Estimated by a model fitted to DFT

| compound | symmetry | system | theory | remark | result |
|---|---|---|---|---|---|
| bixbyite In2O3 | Ia-3 | complex formed by substitutional Cl on the O site and N in an interstitial position (Cl_O–N_i) | surrogate DFT-HSE06 | shallow levels aren't counted | trap level Et − Ev (2+/0) 1.49 eV |
| α-quartz SiO2 | - | complex formed by substitutional Li on the Si site and substitutional Sr on the Si site (Li_Si–Sr_Si) | ML-DFT-HSE06 | - | Eb (positive if bound) for (Li_Si-Sr_Si)²⁻ from Li_Si⁻ + Sr_Si⁻ 2.58 eV |
| polar orthorhombic HfO2 | - | interstitial In (In_i) diffusion, +3 charge state | estimated DFT-r2SCAN | - | migration barrier 2.15 eV |
| bulk 2H-WS2 | - | interstitial Si (Si_i) diffusion, -2 charge state | estimated DFT-r2SCAN | - | migration barrier 1.19 eV |
| ordered zinc blende In0.5Ga0.5As | - | interstitial Hf (Hf_i) diffusion, +2 charge state | ML-estimated DFT-r2SCAN | - | migration barrier 1.16 eV |
| diamond cubic Si | Fd-3m | interstitial Co next to interstitial H | ML-predicted DFT-HSE06 | shallow levels aren't counted | trap depth Ec − Et (2+/0) 1.08 eV |
| cassiterite (SnO2) | - | complex formed by substitutional Mn on the Sn site and substitutional Si on the O site (Mn_Sn–Si_O) | ML-DFT-HSE06 | - | Eb (positive if bound) for (Mn_Sn-Si_O)⁺ from Mn_Sn⁰ + Si_O⁺ 2.15 eV |
| β-Ga2O3 | - | complex formed by substitutional Ag on the Ga site and substitutional In on the Ga site (Ag_Ga–In_Ga) | ML-predicted DFT-HSE06 | - | Eb (positive if bound) for (Ag_Ga-In_Ga)²⁺ from Ag_Ga⁺ + In_Ga⁰ + h⁺ -0.07 eV |